Machine-learning estimates, not calculations

With ML-predicted r2SCAN, we obtain for Ru_i with charge +2 in Al2O3 in C2/m (θ-phase) a migration barrier of 1.4 eV.
Calculations on Li occupying one Hf site immediately neighbouring Mn occupying one Hf site in monoclinic HfO2 in P21/c with ML-predicted HSE06 (remark: shallow levels aren't counted) yield a transition level above valence band (0/-1) of 1.31 eV.
With estimated HSE06, we obtain for a vacancy of P next to interstitial Co in zinc-blende InP a binding energy with pair and constituents neutral of 1.55 eV.
With surrogate r2SCAN, we obtain for the +2 state of Pd_i in litharge-type SnO an energy barrier for diffusion (excluding formation) of 0.85 eV.
Calculations on a nearest-neighbor pair of a N atom at an interstitial site and Pt on the Si site in silicon with ML-predicted HSE06 (remark: shallow levels aren't counted) yield a ε(0/-1) − E_V of 0.69 eV.
Calculations on the nearest-neighbour configuration of Mg on the In sublattice and Zr on the In sublattice in InGaZnO4 in P2/m (an ordered alloy) with estimated HSE06 yield a binding energy (positive if they attract) (between neutral defects) of 2.95 eV.
Calculations on the Na_Si substitutional defect adjacent to O on the Si sublattice in α-quartz SiO2 with ML-HSE06 (remark: shallow levels aren't counted) yield a thermodynamic charge transition level (-2/-3) from the valence band of 4.71 eV.
Calculations on N at a site normally held by B immediately neighbouring the Li interstitial in bulk hexagonal BN with ML-HSE06 yield a complex binding energy, N_B(0) + Li_i(0) → N_B–Li_i(0) of 2.69 eV.
Calculations on N_Ni + V_Ni complex in fluorite-type NiSi2 with ML-r2SCAN yield a kinetic barrier to long-range diffusion of 2.96 eV.
With surrogate HSE06, we obtain for Lu interstitial in charge state +3 in HfZrO4 in Pc (ordered ferroelectric) an activation energy for migration of 2.36 eV.
Calculations on S migration by the interstitial mechanism in ZrSiO4 in I41/amd (zircon-type, charge 0) with ML-r2SCAN yield a kinetic barrier to long-range diffusion of 0.5 eV.
Calculations on interstitial tellurium diffusion in TiO2 in I41/amd (anatase, charge +2) with ML-r2SCAN yield a long-range migration barrier of 1.21 eV.
Calculations on Re on Ga's site next to Sr on Ga's site in wurtzite GaN with ML-HSE06 yield a charge-neutral pair binding energy of 2.64 eV.
Calculations on Hf on the C site paired with a C vacancy carrying total charge -2 in SiC (3C) with surrogate r2SCAN yield a hopping barrier for long-range diffusion of 4.81 eV.
With ML-estimated HSE06, we obtain for the 1NN complex of Sb occupying one W site with Mg occupying one W site in 2H-WSe2 (remark: shallow levels aren't counted) an energy of the -1/-2 transition below the conduction band bottom of 0.57 eV.
With surrogate HSE06, we obtain for interstitially diffusing La in the +3 charge state in GaP (zinc-blende) a migration barrier of 1.51 eV.